Machine-learning estimates, not calculations

ML-estimated HSE06 gives Mn on the Al sublattice directly beside one Sb atom in place of a host Al atom in wurtzite AlN a binding energy (positive if they attract) (Mn_Al(-1) + Sb_Al(+2) → Mn_Al–Sb_Al(+1)) of 1.18 eV.